Crystal & Space group & Case & Theory & Remark & Result \\
\hline
single-layer palladium diselenide in contact with ruthenium(0001) & - & - & ML-r2SCAN+rVV10 with HSE06 band edges & this method failed a lab check & Schottky barrier to the conduction band 1.07 eV \\
Ti$_{2}$MnNiGe$_{2}$ & Pmn2$_{1}$ & - & ML-r2SCAN meta-GGA & - & ρ(300 K) 109 uOhm cm \\
a-As–Te–Se–S (29 at.% As, 13 at.% Te, 6 at.% Se and 52 at.% S) & - & - & ML-r2SCAN+D3 & a learned potential made the glass & formation energy 0.00 eV/atom \\
Y$_{3}$BSe$_{4}$S$_{2}$ (010) & Cccm & - & ML-r2SCAN+rVV10 & - & γ$_{surf}$ 0.56 J m⁻² \\
antimony (Sb) & R-3m & dilute Al dopant & ML-r2SCAN+rVV10 & - & solution energy relative to the elemental solute 0.34 eV \\
Ba5TeO4 & Cm & at 300 K & ML-r2SCAN+rVV10 & - & k$_{L}$ (no isotope scattering) 1.28 W/mK \\
α-Li$_{3}$N(11-20)/orthorhombic ruthenium diarsenide (010) stack & - & - & ML-r2SCAN+rVV10 with HSE06 band edges & - & valence band offset (Li$_{3}$N relative to RuAs$_{2}$) -0.26 eV \\
1T-PtTe$_{2}$(0001) on rhombohedral lanthanum aluminate (10-11), fit 3 & - & - & ML-r2SCAN+rVV10 with HSE06 band edges & this method failed a lab check & Schottky barrier to the conduction band 2.37 eV \\
a-Zr–H (86 at.% Zr and 14 at.% H, 2.343 g/cm3) & - & - & ML-r2SCAN+rVV10 & a learned potential made the glass & formation energy 0.02 eV/atom \\
Sc$_{9}$Hg$_{3}$N$_{2}$ & P-3m1 & - & ML-r2SCAN meta-GGA & without LO-TO splitting & highest-frequency Γ mode without LO–TO splitting 466 cm⁻¹ \\
a-BTiAlO$_{x}$ (B:Ti:Al = 53:28:19) & - & - & ML-r2SCAN+rVV10 & a learned potential made the glass & mass per unit volume 2.69 g/cc \\
Nb$_{2}$Ir$_{2}$InBi & I-42d & - & ML-r2SCAN meta-GGA & - & static relative permittivity 32.9 \\
Co(BF$_{4}$)F & C2/c & - & ML-r2SCAN+U and HSE06 & - & high-frequency dielectric constant ε$_{∞}$ 1.93 \\
RaGe$_{4}$O$_{9}$ & P321 & - & ML-r2SCAN meta-GGA & - & orientation-averaged linear expansion coefficient α(300 K) 5.3 ×10⁻⁶ K⁻¹ \\
rhodium silicide (110) with an indium(101) overlayer & - & - & ML-r2SCAN+rVV10 & this method failed a lab check & reversible work per unit area to separate the interface into two free surfaces 1.65 J m⁻² \\
Co$_{2}$P$_{2}$S$_{7}$ & P2$_{1}$/c & - & ML-r2SCAN+U and HSE06 & - & static relative permittivity 8.3 \\
a-Ca$_{0.8}$Er$_{0.2}$O$_{1.1}$/single-layer molybdenum disulfide & - & - & ML-r2SCAN with hybrid band edges & a learned potential made the glass; this method failed a lab check; 4f levels left out & conduction band offset (Ca$_{0.8}$Er$_{0.2}$O$_{1.1}$ relative to MoS$_{2}$) 3.15 eV \\
gadolinium niobate (GdNbO$_{4}$) & P2$_{1}$/c & - & ML-r2SCAN meta-GGA & - & conduction-band effective mass 1.90 m_e \\
YGa$_{6}$/AlGaAs$_{2}$(001) interface & - & - & ML-r2SCAN with HSE06 band edges & this method failed a lab check & Schottky barrier to the conduction band 0.66 eV \\
Hf$_{3}$ScGa$_{2}$ & Fmm2 & - & ML-r2SCAN meta-GGA & - & predicted energy band gap 0.00 eV \\
BaCuGe$_{2}$ (100) & Cmcm & - & ML-r2SCAN meta-GGA & - & γ$_{surf}$ 0.73 J m⁻² \\
a-ZnZrSiWO$_{x}$ (Zn:Zr:Si:W = 40:26:19:15) & - & - & ML-r2SCAN with HSE06's shift & a learned potential made the glass; this method failed a lab check & predicted optical band gap E$_{g}$ from the Tauc plot 4.43 eV \\
InSnSiAs & R3m & (01-12) surface & ML-r2SCAN+rVV10 & - & γ$_{surf}$ 0.85 J m⁻² \\
Sr$_{2}$RhIrZr$_{4}$ & Amm2 & - & ML-r2SCAN meta-GGA & - & predicted energy band gap 0.00 eV \\